At the ML-r2SCAN+rVV10 with HSE06 band edges level, a H interstitial (H$_{\mathrm{i}}$) in S3 Sb2 (C2/m) (under the most favorable growth conditions for the defect) (remark: further charges may be stable) shows a defect formation enthalpy with the Fermi energy at midgap of 0.80 eV.

According to ML-r2SCAN with HSE06 band edges, Mg incorporated on the Al sublattice (Mg$_{\mathrm{Al}}$) in Al1 As1 Ca2 O6 (Cmc2$_{1}$) (under the most favorable growth conditions for the defect) (remark: further charges may be stable) has a defect formation enthalpy with the Fermi energy at midgap of 0.70 eV.

According to an ML model of the study of a defect (r2SCAN, against HSE06's band edges), a vacancy on the H sublattice (V$_{\mathrm{H}}$) in H1 N3 Si2 (Cmc2$_{1}$) (remark: further charges may be stable) has a defect formation energy E$_{f}$ (E$_{F}$ at midgap, most favorable chemical potentials) of 1.05 eV.

According to ML-r2SCAN+rVV10 with HSE06 band edges, a vacancy on the Zn sublattice (V$_{\mathrm{Zn}}$) in Mg2 S4 Te1 Zn3 (P1) (under the most favorable growth conditions for the defect) (remark: further charges may be stable) has a defect formation enthalpy with the Fermi energy at midgap of 1.39 eV.

At the ML-r2SCAN with HSE06 band edges level, a vacancy on the Rb sublattice (V$_{\mathrm{Rb}}$) in RbRaAs (rubidium radium arsenide) (P6$_{3}$/mmc) (under the most favorable growth conditions for the defect) (remark: further charges may be stable) shows a defect formation enthalpy with the Fermi energy at midgap of 0.33 eV.

At the ML-r2SCAN with HSE06 band edges level, Mg on Zn's site in Zn2Si2AsP3 (C2) (in the growth that favours it most) (remark: further charges may be stable) shows a defect formation enthalpy with the Fermi energy at midgap of 0.26 eV.

According to ML-r2SCAN with HSE06 band edges, Pm incorporated on the Sr sublattice (Pm$_{\mathrm{Sr}}$) in As1 F1 Sr1 Zn1 (P4/nmm) (under the most favorable growth conditions for the defect) (remark: further charges may be stable) has a defect formation enthalpy with the Fermi energy at midgap of 0.26 eV.

At the ML model of the study of a defect (r2SCAN, against HSE06's band edges) level, Ag incorporated on the Al sublattice (Ag$_{\mathrm{Al}}$) in GaAl$_{2}$P$_{3}$ (gallium aluminum phosphide) (Cc) (remark: further charges may be stable) shows a defect formation energy E$_{f}$ (E$_{F}$ at midgap, most favorable chemical potentials) of 1.89 eV.

At the ML model of the study of a defect (r2SCAN, against HSE06's band edges) level, a H interstitial (H$_{\mathrm{i}}$) in Be4 N4 Si1 (Pmma) (remark: further charges may be stable) shows a defect formation energy E$_{f}$ (E$_{F}$ at midgap, most favorable chemical potentials) of 2.32 eV.

At the ML-r2SCAN+rVV10 with HSE06 band edges level, an O antisite on the Se site (O$_{\mathrm{Se}}$) in Mg4 O3 Se1 (Pmn2$_{1}$) (under the most favorable growth conditions for the defect) (remark: further charges may be stable) shows a defect formation enthalpy with the Fermi energy at midgap of 1.18 eV.

According to ML-r2SCAN+rVV10 with HSE06 band edges, a vacancy on the S sublattice (V$_{\mathrm{S}}$) in Bi3 Na2 Pu1 S9 Sb1 (P-1) (under the most favorable growth conditions for the defect) (remark: further charges may be stable) has a defect formation enthalpy with the Fermi energy at midgap of 0.70 eV.

At the ML-r2SCAN with HSE06 band edges level, a vacancy on the Zn sublattice (v$_{\mathrm{Zn}}$) in O10 Te1 V2 Zn3 (P2$_{1}$/c) (under the most favorable growth conditions for the defect) (remark: further charges may be stable) shows a defect formation enthalpy with the Fermi energy at midgap of 1.78 eV.

According to an ML model of the study of a defect (r2SCAN, against HSE06's band edges), a Pd interstitial (Pd$_{\mathrm{i}}$) in BaO (barium oxide) (P6$_{3}$/mmc) (remark: further charges may be stable) has a defect formation energy E$_{f}$ (E$_{F}$ at midgap, most favorable chemical potentials) of 3.84 eV.

According to ML-r2SCAN+rVV10 with HSE06 band edges, Ba on K's site in KLiTe (Pnma) (in the growth that favours it most) (remark: further charges may be stable) has a defect formation enthalpy with the Fermi energy at midgap of -0.19 eV.

At the ML-r2SCAN with HSE06 band edges level, C incorporated on the N sublattice (C$_{\mathrm{N}}$) in Dy11 N1 O15 (P1) (under the most favorable growth conditions for the defect) (remark: further charges may be stable) shows a defect formation enthalpy with the Fermi energy at midgap of 2.23 eV.

According to ML-r2SCAN+rVV10 with HSE06 band edges, Sb incorporated on the S sublattice (Sb$_{\mathrm{S}}$) in In2 S2 Se2 Zn1 (P1) (under the most favorable growth conditions for the defect) (remark: further charges may be stable) has a defect formation enthalpy with the Fermi energy at midgap of 1.34 eV.

At the ML-r2SCAN+rVV10 with HSE06 band edges level, Na incorporated on the In sublattice (Na$_{\mathrm{In}}$) in BaIn$_{2}$Se$_{4}$ (barium indium selenide) (Fddd) (under the most favorable growth conditions for the defect) (remark: further charges may be stable) shows a defect formation enthalpy with the Fermi energy at midgap of 1.23 eV.

At the ML-r2SCAN with HSE06 band edges level, interstitial N in AgPS (Pnma) (in the growth that favours it most) (remark: further charges may be stable) shows a defect formation enthalpy with the Fermi energy at midgap of 2.88 eV.

According to ML-r2SCAN with HSE06 band edges, a Ga antisite on the Zn site (Ga$_{\mathrm{Zn}}$) in AgZn$_{2}$GaS$_{4}$ (silver zinc gallium sulfide) (I-42m) (under the most favorable growth conditions for the defect) (remark: further charges may be stable) has a defect formation enthalpy with the Fermi energy at midgap of 0.12 eV.

According to an ML model of the study of a defect (r2SCAN+rVV10, against HSE06's band edges), N incorporated on the Se sublattice (N$_{\mathrm{Se}}$) in Ag2 Ge1 Mg1 Se4 (I-4) (remark: further charges may be stable) has a defect formation energy E$_{f}$ (E$_{F}$ at midgap, most favorable chemical potentials) of 2.75 eV.

At the ML-r2SCAN with HSE06 band edges level, interstitial La in LaNb3Te4O4 (P1) (in the growth that favours it most) (remark: further charges may be stable) shows a defect formation enthalpy with the Fermi energy at midgap of 3.66 eV.

At the ML-r2SCAN+rVV10 with HSE06 band edges level, interstitial Zn (Zn$_{\mathrm{i}}$) in MgZn$_{2}$S$_{3}$ (magnesium zinc sulfide) (P-1) (under the most favorable growth conditions for the defect) (remark: further charges may be stable) shows a defect formation enthalpy with the Fermi energy at midgap of 1.81 eV.

According to an ML model of the study of a defect (r2SCAN, against HSE06's band edges, with one trapped carrier's self-interaction removed), B incorporated on the Si sublattice (B$_{\mathrm{Si}}$) in O2 Si1 (Ibam) (remark: further charges may be stable) has a defect formation energy E$_{f}$ (E$_{F}$ at midgap, most favorable chemical potentials) of 0.77 eV.

At the ML-r2SCAN with HSE06 band edges level, vanadium incorporated on the Ti sublattice in TiO$_{2}$ (titanium oxide) (Pbca) (under the most favorable growth conditions for the defect) (remark: further charges may be stable) shows a defect formation enthalpy with the Fermi energy at midgap of -0.34 eV.

At the ML-r2SCAN with HSE06 band edges level, Sr incorporated on the Au sublattice (Sr$_{\mathrm{Au}}$) in RbAuSnSe$_{3}$ (rubidium gold tin selenide) (P2$_{1}$) (under the most favorable growth conditions for the defect) (remark: further charges may be stable) shows a defect formation enthalpy with the Fermi energy at midgap of 1.52 eV.

According to ML-r2SCAN with HSE06 band edges, a Ti antisite on the Hf site (Ti$_{\mathrm{Hf}}$) in ordered Hf$_{0.75}$Ti$_{0.25}$O$_{2}$ (I-42m) (under the most favorable growth conditions for the defect) (remark: further charges may be stable) has a defect formation enthalpy with the Fermi energy at midgap of 0.50 eV.

At the ML-r2SCAN with HSE06 band edges level, B incorporated on the C sublattice (B$_{\mathrm{C}}$) in H$_{18}$C$_{16}$O$_{3}$ (P-1) (under the most favorable growth conditions for the defect) (remark: further charges may be stable) shows a defect formation enthalpy with the Fermi energy at midgap of 2.32 eV.

According to an ML model of the study of a defect (r2SCAN+rVV10, against HSE06's band edges, with one trapped carrier's self-interaction removed), Cd vacancy in Mg2CdO3 (C2/m) (remark: further charges may be stable) has a defect formation energy E$_{f}$ (E$_{F}$ at midgap, most favorable chemical potentials) of 1.09 eV.

At the ML-r2SCAN with HSE06 band edges level, a Lu antisite on the O site (Lu$_{\mathrm{O}}$) in Lu$_{2}$Zn$_{2}$O$_{5}$ (lutetium zinc oxide) (P2/m) (under the most favorable growth conditions for the defect) (remark: further charges may be stable) shows a defect formation enthalpy with the Fermi energy at midgap of 3.64 eV.

At the ML-r2SCAN with HSE06 band edges level, Cu on Rb's site in RbCu2TaS4 (Ama2) (in the growth that favours it most) (remark: further charges may be stable) shows a defect formation enthalpy with the Fermi energy at midgap of 1.25 eV.

At the ML-r2SCAN with HSE06 band edges level, interstitial Sc in AgScS2 (P-3m1) (in the growth that favours it most) (remark: further charges may be stable) shows a defect formation enthalpy with the Fermi energy at midgap of 3.57 eV.

At the ML-r2SCAN+rVV10 with HSE06 band edges level, a P antisite on the Mg site (P$_{\mathrm{Mg}}$) in Mg$_{4}$Zn$_{2}$InP$_{5}$ (magnesium zinc indium phosphide) (P4$_{2}$/mnm) (under the most favorable growth conditions for the defect) (remark: further charges may be stable) shows a defect formation enthalpy with the Fermi energy at midgap of 1.95 eV.